# Surrogate-model predictions for real and hypothetical materials

With ML-r2SCAN meta-GGA, we obtain for orthorhombic SrPtZn(031) in Imm2 a surface energy σ of 0.80 J m-2.
With ML-r2SCAN+rVV10 with HSE06 band edges, we obtain for P4/mbm Hf3Si2(111) on Cmcm Ca3VN3(010) (remark: this method failed a lab check) an n-type Schottky barrier height of 0.49 eV.
Calculations on monoclinic BrAl<sub>11</sub>Sn in C2/m with ML-r2SCAN meta-GGA yield a predicted bandgap of 0.00 eV.
With ML-r2SCAN+rVV10 with HSE06 band edges, we obtain for the V(110)/MoSSe monolayer (Se side down) contact (remark: this method failed a lab check) an n-type Schottky barrier height of 0.97 eV.
Calculations on amorphous Ta62Al25Te13 oxide with ML-r2SCAN with HSE06's shift (remark: a learned potential made the glass; this method failed a lab check) yield a predicted Tauc gap of 4.54 eV.
Calculations on Co-Ge-W-Hf glass (10 at.% Ge, 10 at.% W and 4 at.% Hf, balance Co) with ML-r2SCAN meta-GGA (remark: a learned potential made the glass; the modulus is about 15% above a fully relaxed glass's) yield a Young's modulus E of 159 GPa.
Calculations on ZrV2O6 in Pca21 with ML-r2SCAN meta-GGA yield a predicted bandgap of 0.20 eV.
Calculations on the interchange of one Co atom and one Si atom in monoclinic Co<sub>4</sub>Si<sub>5</sub> in P2<sub>1</sub>/m (charge: 0) with ML-r2SCAN meta-GGA yield an antisite pair formation energy (nearby sites) of 2.35 eV.
Calculations on the Al<sub>2</sub>O<sub>3</sub>/crystalline IrPt interface, with 4.5 O/nm² at the interface with ML-r2SCAN meta-GGA (remark: a learned potential made the glass; this method failed a lab check) yield an effective workfunction Φ<sub>eff</sub> of 6.26 eV.
With ML-DD-r2SCANH with spin-orbit coupling, we obtain for tetragonal Ga<sub>2</sub>TeSe<sub>2</sub> in I4<sub>1</sub>md a predicted bandgap of 2.88 eV.
Calculations on the (0001) surface of CuGa2Si2 in R-3m with ML-r2SCAN meta-GGA yield a work function of 4.58 eV.
Calculations on P63/mmc Mo2GaC(0001) on R-3m RbTbSe2(10-14) with ML-r2SCAN+rVV10 with HSE06 band edges (remark: this method failed a lab check; 4f levels left out) yield an n-type Schottky barrier height of 0.38 eV.
Calculations on F-43m TiNiSn(110) on I4/mmm Sr3Ti2O7(001) with ML-r2SCAN+rVV10 with HSE06 band edges yield a VBO (TiNiSn − Sr<sub>3</sub>Ti<sub>2</sub>O<sub>7</sub>) of 2.97 eV.
With ML-r2SCAN+rVV10, we obtain for barium silicon aluminum lanthanum oxide glass (Si/(Ba+Si+Al+La) = 0.25, Al/(Ba+Si+Al+La) = 0.16, La/(Ba+Si+Al+La) = 0.15) (remark: a learned potential made the glass) a formation energy of -3.30 eV per atom.
With ML-r2SCAN meta-GGA, we obtain for Se-Te-Si-Ge glass (30 at.% Te, 22 at.% Si and 15 at.% Ge, balance Se) (remark: a learned potential made the glass) a DC dielectric constant of 10.4.
With ML-HSE06 hybrid DFT, we obtain for monoclinic SrCu<sub>3</sub>Si<sub>2</sub> in C2/m a predicted bandgap of 0.00 eV.
Calculations on amorphous Si69Na21H10 oxide with ML-r2SCAN+rVV10 (remark: a learned potential made the glass) yield a density of 2.31 g cm⁻³.
Calculations on tetragonal CoRh<sub>3</sub>Ga<sub>4</sub> in I4/mmm with ML-r2SCAN meta-GGA yield a predicted bandgap of 0.00 eV.
With ML-r2SCAN with HSE06's shift, we obtain for hafnium lanthanum titanium oxide glass (La/(Hf+La+Ti) = 0.35, Ti/(Hf+La+Ti) = 0.11) (remark: a learned potential made the glass; this method failed a lab check) a predicted Tauc gap of 4.62 eV.
Calculations on Tl5Mn3Cl12 in P4mm with ML-HSE06 hybrid DFT yield a predicted bandgap of 0.66 eV.
Calculations on hexagonal CuNiSnPdO<sub>6</sub> in P-6m2 with ML-r2SCAN+U and HSE06 yield a low-frequency dielectric constant of 11.1.
Calculations on cubic NbCr(221) in Pm-3m with ML-r2SCAN meta-GGA yield a work function of 3.82 eV.
With ML-r2SCAN meta-GGA, we obtain for Zn4Cr8Bi3Se6 in P-3m1 a predicted bandgap of 0.00 eV.
Calculations on silicon boron calcium oxide glass (B/(Si+B+Ca) = 0.37, Ca/(Si+B+Ca) = 0.26) with ML-r2SCAN+rVV10 (remark: a learned potential made the glass) yield a density of 2.47 g cm⁻³.